Sr2CaY2O6 [I4/mmm] by ML-r2SCAN → E_g (r2SCAN, no SOC) 3.3 eV
K3Tl(TeO3)2 [P-3] by ML-r2SCAN → E_g (r2SCAN, no SOC) 3.1 eV
ScBeCF [R-3m] by ML-r2SCAN → E_g (r2SCAN, no SOC) 1.0 eV
Na2Rh2SnSe6 [P21] by ML-r2SCAN → E_g (r2SCAN, no SOC) 1.1 eV
Rb2Gd2CeO6 [C2/m] by ML-r2SCAN → E_g (r2SCAN, no SOC) 2.5 eV
HgTaO3 [P41212] by ML-r2SCAN → E_g (r2SCAN, no SOC) 2.8 eV
RbKMoO4 [P21/m] by ML-r2SCAN → E_g (r2SCAN, no SOC) 5.0 eV
Ba2Zr6O11N2 [C2/m] by ML-r2SCAN → E_g (r2SCAN, no SOC) 2.9 eV
C12H14CaTa2O8 [C2/m] by ML-r2SCAN → E_g (r2SCAN, no SOC) 3.3 eV
Na3Ti3P7S25 [P63] by ML-r2SCAN → E_g (r2SCAN, no SOC) 1.5 eV
Zr3N4 [R-3m] by ML-r2SCAN → E_g (r2SCAN, no SOC) 1.4 eV
Sc2HgSiO3Te [Pna21] by ML-r2SCAN → E_g (r2SCAN, no SOC) 0.7 eV